Machine-learning estimates, not calculations

According to ML-predicted r2SCAN+rVV10, a Nb₃Te(111)/cubic ZrO₂(111) stack (remark: this method failed a lab check: work of separation) has an ideal work of separation (W_sep) of 1.87 J/m^2.
According to ML-predicted r2SCAN+rVV10, Pm-3m ErMg(100) on Cmc21 Ca3Ti2O7(100) (remark: this method failed a lab check: work of separation) has an ideal work of separation (W_sep) of 2.11 J/m^2.